{"compound": "Gd3Y3Al2S12", "space_group": "I41md", "method": "ML-r2SCAN meta-GGA", "mh [m_e]": 1.49}
{"compound": "Ti2Rb2O5", "space_group": "C2/m, monoclinic", "method": "ML-r²SCAN+U", "electron effective mass m* [m_e]": 3.7}
{"compound": "Si2O7B2", "space_group": "Pnn2, orthorhombic", "system": "temperature: 300", "method": "ML-r2SCAN meta-GGA", "average LTC at 300 K excluding isotope scattering, from r2SCAN Boltzmann transport calculations [W/(m K)]": 2.51}
{"compound": "Au5Sr6", "space_group": "Immm, orthorhombic", "method": "ML-r2SCAN meta-GGA", "estimated band gap [eV]": 0.00}
{"compound": "Sc4BN5", "space_group": "P-1", "method": "ML-DD-r²SCANH with spin-orbit coupling", "estimated band gap [eV]": 1.48}
{"compound": "ordered MgSe0.5S0.5", "space_group": "P-4m2, tetragonal", "method": "ML-r²SCANh", "electronic part of the relative permittivity (εel)": 3.95}
{"compound": "amorphous Al2O3 with a Ba3Al metal gate, with 4.5 interfacial O atoms per nm²", "method": "ML-r2SCAN meta-GGA", "remark": "a learned potential made the glass; this method failed a lab check", "metal gate effective work function [eV]": 3.07}
{"compound": "SnCd2Mg4Li2Te5(100)", "space_group": "P2_1/m, monoclinic", "method": "ML-r²SCAN+rVV10", "surface energy [J/m2]": 0.41}